amorphous Al56Ca44 oxide by ML-r²SCAN with HSE06's shift (remark: a learned potential made the glass; this method failed a lab check) -> estimated optical band gap (Tauc) 5.33 eV
melt-quenched amorphous TaZnLaOxNy (Ta:Zn:La = 64:21:15, O:N = 72:28) by ML-r²SCAN with HSE06's shift (remark: a learned potential made the glass; this method failed a lab check) -> estimated optical band gap (Tauc) 3.58 eV
Hf4Sn2As2Pd5 (space group P-43m, #215) by ML-r²SCAN -> bulk modulus K 138 GPa
Al3CdHg2P3S3 (space group Pmm2, #25) by ML-r²SCAN -> shear modulus of elasticity 27.8 GPa